These calculated values have been blurred a little, so none is exact

When S on O's site next to interstitial Cu in monoclinic HfO2 (P21/c) is calculated with approximate HSE06 (remark: a level of S_O–Cu_i may be missing), the pair binding energy (S_O^× + Cu_i^• → (S_O-Cu_i)^•, positive = bound) is 0.4 eV.

When Al on Ti's site next to a vacancy of O in tetragonal SrTiO3 (I4/mcm) is calculated with approximate HSE06 (remark: sensitive to the host's soft mode; the perfect host can distort, which the reference lacks), the pair binding energy (neutral defects, positive = bound) is 3.67 eV.

When As on N's site next to interstitial F in wurtzite GaN (P63mc) is calculated with approximate HSE06 (remark: As_N–F_i can rearrange into a lower defect; F_i can rearrange into a lower defect), the pair binding energy (As_N^× + F_i′ → (As_N-F_i)′, positive = bound) is 0.12 eV.

We ran approximate HSE06 on an Al_Mg-F_O pair in magnesia and found that its pair binding energy (Fermi energy at mid-gap, positive = bound) is -0.4 eV.